Estimated by a model fitted to DFT

{"formula": "Fm-3m Li2Te(110) on I-42m Cu2HgGeS4(110)", "xc": "ML-predicted r2SCAN+rVV10", "work of separation W_sep [J/m^2]": 0.56}
{"formula": "Na3OCl (110)/RbDyO2 (10-14)", "xc": "ML-predicted r2SCAN+rVV10", "work of separation W_sep [J/m^2]": 0.71}